Approximate values: calculated results with some random noise added.

Property: migration barrier (along [1 0 0]); system: migration of the Ge interstitial in ordered ferroelectric HfZrO4 (Pc, +4 charge state); approximate DFT (r2SCAN) value: 2.1 eV.
The table lists the approximate r2SCAN with HSE06 band edges electron barrier for a V3Rh contact on zinc oxide (000-1) (remark: this method failed its lab check) as about 0.43 eV.
Approximate PBE0 predicts the transition level above valence band (0/-2) for a Ge-for-Y substitution adjacent to a Ca-for-Y substitution in cubic Y2O3 (Ia-3) to be about 4.20 eV.
For the lowest energy found relative to the nearest pair (charge +2, 4.9 Å apart) for a Sn-for-In substitution adjacent to a S-for-P substitution in zinc-blende InP, the approximate DFT (r2SCAN) value is -0.3 eV.
Property: binding energy (positive if they attract) (between neutral defects); system: an O-site vacancy adjacent to a Ga-for-In substitution in cubic In2O3; approximate hybrid DFT (HSE06) value: about 0.5 eV.
The approximate r2SCAN (Ansatz, on a learned potential's structure, mesh ang: 24) data give the segregation energy per defect for a Σ9(114) grain boundary in W, second form, with Cl in hole 2 and Cl for its roomy atom as -2.89 eV.
Approximate hybrid DFT (HSE06) puts the binding energy (positive if they attract) (between neutral defects) for a Ge-site vacancy adjacent to a Si-for-Ge substitution in α-quartz GeO2 (remark: Si_Ge–v_Ge(0) has rearranged away from the named sites; the host may rearrange around Si_Ge–v_Ge(0); Si_Ge–v_Ge can rearrange into a lower defect; v_Ge can rearrange into a lower defect) at about 0.2 eV.
In approximate r2SCAN (Ansatz, relaxing), the segregation energy per defect associated with the Si-segregated Σ5(210) boundary in Ir (interstitial position 1) is -1.25 eV.
Modelling Fe in place of Ga or In at the interface of In0.25Ga0.75N on GaN(0001) (2.85×10¹⁴ per cm²) (remark: a nearly equal site gives another shift) with approximate DFT (r2SCAN), one finds that the partition energy (inside In0.25Ga0.75N less inside GaN) is 0.0 eV.
Modelling interfacial N-site P in the Al0.25Ga0.75N/GaN(0001) heterostructure (0.71·10¹⁴ at./cm²) with approximate DFT (r2SCAN), one finds that the segregation energy (from the interior of Al0.25Ga0.75N) is -0.31 eV.
Modelling P63/mmc RhTe(10-10) on Fm-3m PbSe(100) (remark: this method failed a lab check: work of separation) with approximate r2SCAN+rVV10, one finds that the work of separation is about 0.2 J/m².
As for a tellurium divacancy in zinc-blende ZnTe (remark: v_Te–v_Te can rearrange into a lower defect), the metastable transition level below conduction band (+4/+3) with approximate hybrid DFT (HSE06) comes out at about 1.88 eV.
Checked the approximate DFT (r2SCAN) migration barrier (in all three dimensions) for migration of the Br interstitial in 3C-SiC (F-43m, +1 charge state) (remark: r2SCAN's barrier changed by -0.31 eV from the smaller supercell to the larger, so it may not be converged in the cell's size; In r2SCAN a form with the displaced host atom further from the guest, or the host further rearranged, lies up to 0.4 eV below the lowest compact form) and got about 1.7 eV.
Estimated segregation energy (from the interior of Si0.75Ge0.25) for the Si0.75Ge0.25/Si(001) heterostructure with an interfacial Ge or Si atom replaced by Al (1.69·10¹⁴ at./cm²) (remark: the alloy is an ordered stand-in) (approximate hybrid DFT (HSE06)): about 0.10 eV.
Approximate DFT (r2SCAN) puts the unrelaxed work of separation for crystalline chromium on an amorphous hafnium oxide substrate (remark: a learned potential made the glass) at about 2.66 J/m².
Note that the approximate hybrid DFT (HSE06) binding energy (positive if they attract) (between neutral defects) for Al on Zr's site next to F on O's site in HfZrO4 (Pc, an ordered alloy) is about 4.80 eV.
